crystal	symmetry	case	functional	remark	result
SiAuSb₄	P2₁/c	-	ML-r²SCAN+rVV10	-	minimum plasma frequency 3.20 eV
Ag₂PdSr₂	Amm2	-	ML-r2SCAN	-	rms Fermi velocity ⟨v_F²⟩^(1/2) 6.86 ×10⁵ m/s
ZnBeSi	P3̄	-	ML-r2SCAN	-	spectral reflectance R(λ) at 550 nm 59.2 %
Fe₃CrV₂As₆O₂₄	P1	-	ML-r²SCAN+U shifted to the HSE06 gap	-	estimated absorption onset energy minus bandgap 0.110 eV
Pt₆Mg₅Nb	Cmmm	-	ML-r2SCAN	-	interband ε_2 averaged over 800–2500 nm 40.6
PrBa₂SbO₆	Fm3̄m	-	ML-r2SCAN	-	Fröhlich electron-phonon coupling parameter for holes 5.6
Ag₂BaGeSe₃S	P1	-	ML-r²SCAN+rVV10 and r²SCAN	-	(e_31,f²/ε)_max 0.45 GPa
CuLa₂AsSe₅	Pm	V_{Se}, in the growth regime where the defect forms most readily	ML-r²SCAN+rVV10 with HSE06 band edges	further charges may be stable	ΔE_f(q = 0) with the Fermi energy at the VBM 1.24 eV